ML-r2SCAN predicts that SrCuGe (Cm, No. 8) has a bulk resistivity × electron mean free path of 25.8 ×10⁻¹⁶ Ω m².

ML-r2SCAN gives Mg₂CaIr (F4̄3m, No. 216) a bulk resistivity × electron mean free path of 13.3 ×10⁻¹⁶ Ω m².

ML-r2SCAN predicts that Y2Co3Ga4 (P-3m1) has a bulk resistivity × electron mean free path of 27.1 ×10⁻¹⁶ Ω m².

ML-r2SCAN predicts that Rh6Zn5Al (P-6m2) has a bulk resistivity × electron mean free path of 9.5 ×10⁻¹⁶ Ω m².

ML-r2SCAN+rVV10 gives Ca₃Ga₂Sb₄ (C2/m, No. 12) a bulk resistivity × electron mean free path of 136 ×10⁻¹⁶ Ω m².

ML-r2SCAN gives Sc₂IrAl₃ (P6₃/mmc, No. 194) a bulk resistivity × electron mean free path of 41.3 ×10⁻¹⁶ Ω m².

ML-r2SCAN predicts that Ba₈SrMgAg₇ (P3m1, No. 156) has a bulk resistivity × electron mean free path of 34.5 ×10⁻¹⁶ Ω m².

ML-r2SCAN gives L21 Cu₂ZrIn a bulk resistivity × electron mean free path of 13.4 ×10⁻¹⁶ Ω m².

ML-r2SCAN predicts that CIr₂Zr₈ (C2/m, No. 12) has a bulk resistivity × electron mean free path of 20.5 ×10⁻¹⁶ Ω m².

ML-r2SCAN predicts that Y₅Ni₄Si₁₀ (P4/mbm, No. 127) has a bulk resistivity × electron mean free path of 22.4 ×10⁻¹⁶ Ω m².

ML-r2SCAN gives Mg2Sc7In6Sn (R3m) a bulk resistivity × electron mean free path of 28.6 ×10⁻¹⁶ Ω m².

ML-r2SCAN predicts that La₃Ga₃Si₂ (Cmcm, No. 63) has a bulk resistivity × electron mean free path of 26.8 ×10⁻¹⁶ Ω m².

ML-r2SCAN predicts that MoCrSi4 (P4/mmm) has a bulk resistivity × electron mean free path of 81 ×10⁻¹⁶ Ω m².

ML-r2SCAN gives Sc₈Ir₄SeN (Pc, No. 7) a bulk resistivity × electron mean free path of 38.1 ×10⁻¹⁶ Ω m².

ML-r2SCAN predicts that Y₂GaIn₃ (P3m1, No. 156) has a bulk resistivity × electron mean free path of 54.2 ×10⁻¹⁶ Ω m².

ML-r2SCAN gives BaAgSn (P6₃/mmc, No. 194) a bulk resistivity × electron mean free path of 21.9 ×10⁻¹⁶ Ω m².

ML-r2SCAN gives Ba₂Sr₄LaY₂Pd₁₈ (P4̄2m, No. 111) a bulk resistivity × electron mean free path of 30.8 ×10⁻¹⁶ Ω m².

ML-r2SCAN predicts that Se2SnIn6 (P-3m1) has a bulk resistivity × electron mean free path of 23.0 ×10⁻¹⁶ Ω m².

ML-r2SCAN gives Ba₃Cu₄Ga₂ (C2/m, No. 12) a bulk resistivity × electron mean free path of 25.0 ×10⁻¹⁶ Ω m².

ML-r2SCAN predicts that Mg4RhPd3 (P4/mmm) has a bulk resistivity × electron mean free path of 14.6 ×10⁻¹⁶ Ω m².

ML-r2SCAN gives Fe₃SnSi (Pmm2, No. 25) a bulk resistivity × electron mean free path of 17.4 ×10⁻¹⁶ Ω m².

ML-r2SCAN gives Mg₂AuZn (Fm3̄m, No. 225) a bulk resistivity × electron mean free path of 9.0 ×10⁻¹⁶ Ω m².

ML-r2SCAN predicts that Mg₇Sc₃₅Mn₁₅Ni₂Sn₂ (R3m, No. 160) has a bulk resistivity × electron mean free path of 50.0 ×10⁻¹⁶ Ω m².

ML-r2SCAN predicts that Mg₆OGe (P4/mmm, No. 123) has a bulk resistivity × electron mean free path of 15.8 ×10⁻¹⁶ Ω m².